Output of a DFT surrogate for real and hypothetical materials.

According to ML-r²SCAN+rVV10, the (041) surface of CsYZnO3 in Cmcm has a surface energy of 0.81 J/m^2.
At the ML-DFT (r2SCAN) level, MoY in Pnma shows a shear modulus of elasticity of 37.4 GPa.